* WIr2Se3F6 (space group Cmcm): ML-r2SCAN+U shear modulus μ 18.5 GPa
* Sr2Zn5In6Fe5O21 (space group P2): ML-r2SCAN+U shear modulus μ 51 GPa
* Zn2Zr2SnO8 (space group Cm): ML-DFT-r2SCAN shear modulus μ 53 GPa
* Nb2NiSr3O9 (space group P-3m1): ML-r2SCAN+U+rVV10 shear modulus μ 88 GPa
* MgCuO2 (space group Cmmm): ML-DFT-r2SCAN shear modulus μ 77 GPa
* BaSiGeO5 (space group Cmmm): ML-r2SCAN+rVV10 shear modulus μ 77 GPa
* HgGaBO4 (space group P-6): ML-r2SCAN+rVV10 shear modulus μ 31.6 GPa
* In14Cd9GeS32 (space group R3m): ML-DFT-r2SCAN shear modulus μ 22.9 GPa
* ZrHfCa2Sb4 (space group P2/m): ML-r2SCAN+rVV10 shear modulus μ 36.0 GPa
* MoWBa2O8 (space group I-4): ML-DFT-r2SCAN shear modulus μ 26.8 GPa
* In6S5 (space group C2/m): ML-r2SCAN+rVV10 shear modulus μ 18.0 GPa
* Zn4Cu4Pt (space group I4/mmm): ML-r2SCAN+rVV10 shear modulus μ 47.1 GPa